# Properties predicted by machine learning for materials that may not exist

ML-r²SCAN+rVV10 run on amorphous Ge₂₉Sb₂₆Se₄₅ (at.%) (remark: a learned potential made the glass) finished: density = 5.11 g/cm³
ML-r²SCAN+rVV10 run on amorphous (Al₂O₃)₀.₃₆₁(HfO₂)₀.₄₃₅(ZrO₂)₀.₂₀₄ (remark: a learned potential made the glass) finished: density = 5.97 g/cm³
ML-r²SCAN+rVV10 run on amorphous (In₂O₃)₀.₂₃₅(SiO₂)₀.₄₀₇(SnO₂)₀.₃₅₈ (remark: a learned potential made the glass) finished: density = 5.28 g/cm³
ML-r²SCAN run on amorphous Al₆₆Ni₁₅Pd₁₂Ta₇ (at.%) (remark: a learned potential made the glass) finished: density = 5.78 g/cm³
ML-r²SCAN+rVV10 run on amorphous (MgO)₀.₅₂(HfO₂)₀.₄₈ (remark: a learned potential made the glass) finished: density = 6.87 g/cm³
ML-r²SCAN+rVV10 run on amorphous Al78Si22 oxynitride with 64% N (remark: a learned potential made the glass) finished: density = 3.10 g/cm³
ML-r²SCAN run on amorphous Co₆₄P₃₆ (at.%) (remark: a learned potential made the glass) finished: density = 7.35 g/cm³
ML-r²SCAN+rVV10 run on amorphous Al72Ge20Ga8 oxide (remark: a learned potential made the glass) finished: density = 3.72 g/cm³
ML-r²SCAN+rVV10 run on amorphous ZnO–Ga₂O₃ (87.6 mol% ZnO, 12.4 mol% Ga₂O₃) (remark: a learned potential made the glass) finished: density = 5.40 g/cm³
ML-r²SCAN+rVV10 run on amorphous (Y₂O₃)₀.₃₂₃(HfO₂)₀.₃₈₇(Al₂O₃)₀.₁₆₉(Nb₂O₅)₀.₁₂₁ (remark: a learned potential made the glass) finished: density = 5.95 g/cm³
ML-r²SCAN+rVV10 run on amorphous (GeO₂)₀.₃₈₉(SnO₂)₀.₃₇₇(P₂O₅)₀.₁₄₃(ZnO)₀.₀₉₁ (remark: a learned potential made the glass) finished: density = 4.45 g/cm³
ML-r²SCAN+rVV10 run on amorphous (HfO₂)₀.₇₃₄(P₂O₅)₀.₂₆₆ (remark: a learned potential made the glass) finished: density = 5.94 g/cm³
ML-r²SCAN+rVV10 run on amorphous (B₂O₃)₀.₂₄₂(BaO)₀.₃₉₈(SiO₂)₀.₃₆ (remark: a learned potential made the glass) finished: density = 3.63 g/cm³
ML-r²SCAN run on amorphous Fe₄₉Ir₃₇Hf₁₄ (at.%) (remark: a learned potential made the glass) finished: density = 13.49 g/cm³
ML-r²SCAN run on amorphous Ti₇₀Ta₇Si₂₃ (at.%) (remark: a learned potential made the glass) finished: density = 5.32 g/cm³
ML-r²SCAN+rVV10 run on amorphous La68Mo27In5 oxide (remark: a learned potential made the glass) finished: density = 6.15 g/cm³